Ti2Ta3Ge3 (space group P63/mcm, no. 193) by ML-r2SCAN meta-GGA -> r2SCAN plasma frequency 2.6 eV
La4Ru2Ag (space group Cc, no. 9) by ML-r2SCAN meta-GGA -> unscreened plasma frequency 1.5 eV
CaLaIn (space group P3m1, no. 156) by ML-r2SCAN meta-GGA -> unscreened plasma frequency 0.9 eV
La8Zn3Sn2Pd (space group P21/m, no. 11) by ML-r2SCAN meta-GGA -> unscreened plasma frequency 1.5 eV
Zr4Co3Al (space group R-3m) by ML-r2SCAN meta-GGA -> unscreened plasma frequency 2.6 eV
Ta2Nb3C4 (space group C2/m, no. 12) by ML-r2SCAN meta-GGA -> unscreened plasma frequency 4.1 eV
SrMg3Ir2 (space group C2/m, no. 12) by ML-r2SCAN meta-GGA -> unscreened plasma frequency 2.8 eV
Y4RhGe (space group C2/c) by ML-r2SCAN meta-GGA -> unscreened plasma frequency 1.9 eV